These calculated values have been blurred a little, so none is exact

Formula, Symmetry, Case, Theory, Remark, Result
hafnon (hafnium(IV) silicate), -, fluorine-fluorine pair (F_O–F_O), approximate HSE, F_O–F_O(0) has rearranged away from the named sites; the host may rearrange around F_O–F_O(0); the host may rearrange around F_O(-1), binding energy (energy cost of separating the pair) for (F_O–F_O)[0] from F_O[-1] + F_O[+1] 0.39 eV
monoclinic hafnium dioxide, -, "interstitial vanadium diffusion, charge state +2, unpaired electrons: 3", approximate r²SCAN, -, migration energy along [1 0 1] 2.7 eV
m-zirconium oxide, -, substitutional indium on the zirconium site (In_Zr), approximate HSE, -, charge-state transition level (0/-1) referenced to the VBM 0.64 eV
ZB gallium monoarsenide, -, nitrogen-tin pair (N_As–Sn_Ga), approximate HSE, -, charge-state transition level (0/-1) referenced to the VBM 1.04 eV
alpha-aluminium oxide, -, lanthanum-zirconium pair (La_Al–Zr_Al), approximate HSE, some electrons of La_Al–Zr_Al(-2) may be the host's own, binding energy (energy cost of separating the pair) for E_F at the CBM 0.66 eV
α-quartz silicon(IV) oxide, -, magnesium-fluorine pair (Mg_Si–F_i), approximate HSE, Mg_Si–F_i(0) can rearrange into a lower defect; Mg_Si–F_i can rearrange into a lower defect; the host may rearrange around Mg_Si(0); F_i can rearrange into a lower defect, binding energy (energy cost of separating the pair) for (Mg_Si–F_i)[0] from Mg_Si[0] + F_i[0] 1.19 eV
2H-tungsten(IV) selenide, P6_3/mmc, selenium divacancy (V_Se–V_Se), approximate HSE, -, charge-state transition level (0/-1) referenced to the VBM 0.97 eV
SiC, F-43m, "As migration by the interstitial mechanism, 3C, charge +1, unpaired electrons: 2", approximate r²SCAN, "If the spin changes on the way, to 0 unpaired electrons, the barrier in r2SCAN could be as low as 3.18 eV; If the spin changes on the way, to 0 unpaired electrons, the barrier in HSE06 could be as low as 3.10 eV", 3D migration barrier 3.18 eV
zinc-blende Si0.5Ge0.5, -, "boron-vacancy pair (B_Si–V_Ge), an ordered alloy", approximate HSE, B_Si–v_Ge(0) can rearrange into a lower defect; B_Si(-1) can rearrange into a lower defect; v_Ge(0) can rearrange into a lower defect, binding energy (energy cost of separating the pair) for (B_Si–V_Ge)[0] from B_Si[-1] + V_Ge[0] + h⁺ 0.19 eV
wurtzite gallium mononitride, -, substitutional carbon on the nitrogen site (C_N), approximate HSE, -, charge-state transition level (0/-1) under the CBM 2.04 eV
ordered Hf0.5Zr0.5O2, Pc, "titanium-yttrium pair (Ti_Hf–Y_Hf), an ordered alloy", approximate HSE, -, charge-state transition level (-1/-2) referenced to the VBM 3.76 eV
rutile germanium oxide, -, "vacancy-assisted diffusion of substitutional tin on germanium sites, charge state -4", approximate r²SCAN, -, migration energy along [0 0 1] 2.78 eV
fluorite-type calcium difluoride, -, "vacancy-assisted diffusion of substitutional gallium on calcium sites, charge state -1", approximate HSE, -, 3D migration barrier 1.66 eV
cubic yttrium(III) oxide, -, silicon-zirconium pair (Si_Y–Zr_Y), approximate HSE, -, binding energy (energy cost of separating the pair) for (Si_Y–Zr_Y)[-1] from Si_Y[-1] + Zr_Y[0] 0.68 eV
diamond-cubic elemental silicon, -, "vacancy-assisted diffusion of substitutional sulfur on silicon sites, charge state 0", approximate r²SCAN, "By r2SCAN's final energies the form with 2 unpaired electrons is 0.03 eV lower, but its own barrier failed a test; By HSE06's final energies the form with 2 unpaired electrons is 0.12 eV lower, but its own barrier failed a test", 3D migration barrier 2.26 eV
antiferrodistortive strontium titanium oxide, -, sodium-scandium pair (Na_Sr–Sc_Ti), approximate HSE, "sensitive to the host's soft mode; the perfect host can distort, which the reference lacks; the host may rearrange around Na_Sr–Sc_Ti(0)", binding energy (energy cost of separating the pair) for (Na_Sr–Sc_Ti)[0] from Na_Sr[-1] + Sc_Ti[-1] + 2 h⁺ 0.76 eV
wurtzite zinc monoxide, -, gallium-lithium pair (Ga_Zn–Li_Zn), approximate HSE, a level of Li_Zn(0) may be missing; Li_Zn probably holds its hole too weakly here, binding energy (energy cost of separating the pair) for E_F at the VBM 0.73 eV
beta-gallia, -, substitutional beryllium on the gallium site (Be_Ga), approximate HSE, -, charge-state transition level (+1/0) referenced to the VBM 0.67 eV
sinoite (disilicon dinitride oxide), -, carbon-vacancy pair (C_N–V_O), approximate HSE, -, binding energy (energy cost of separating the pair) for E_F at the VBM 0.25 eV
c-indium sesquioxide, -, fluorine-nitrogen pair (F_O–N_O), approximate HSE, -, binding energy (energy cost of separating the pair) for (F_O–N_O)[+1] from F_O[+1] + N_O[0] -0.05 eV
β-Si3N4, P63/m, C on Si's site next to C on Si's site, approximate HSE, C_Si–C_Si(-4) may not be converged, binding energy (energy cost of separating the pair) for (C_Si–C_Si)[-4] from C_Si[-2] + C_Si[-2] 0.86 eV
wurtzite aluminium nitride, -, carbon-gallium pair (C_N–Ga_Al), approximate HSE, C_N–Ga_Al(+5) may not be converged, charge-state transition level (+5/+1) referenced to the VBM 0.06 eV
zinc-blende InP, F-43m, P on In's site next to P on In's site, approximate HSE, at or just beyond a band edge in HSE06, charge-state transition level (+3/+2) referenced to the VBM -0.41 eV
fcc copper, -, F_i migration, approximate r²SCAN, -, 3D migration barrier 0.05 eV
diamond-cubic germanium, -, "vacancy-assisted diffusion of substitutional carbon on germanium sites, charge state -2", approximate HSE, -, 3D migration barrier 2.23 eV
Nb, Im-3m, "Mo migration by the vacancy mechanism, bcc, on Nb's site, paired with a vacancy of Nb", approximate r²SCAN, -, 3D migration barrier 1.26 eV